Surrogate-model predictions for known or invented materials (not first-principles results):

With ML-r2SCAN, we obtain for the (102) surface of GeSb2O7 (P21212, #18) a predicted E_g,surf of 0.98 eV.

Calculations on the (110) surface of Mg2SrHgS4 (Imma, #74) with ML-r²SCAN+rVV10 yield a predicted E_g,surf of 1.60 eV.

With ML-r2SCAN, we obtain for the (31-1) surface of Ag5ScSr2S6 (C2/m, #12) a predicted E_g,surf of 1.34 eV.

Calculations on the (010) surface of Gd2Si2O7 (P21/c, #14) with ML-r2SCAN yield a predicted E_g,surf of 3.78 eV.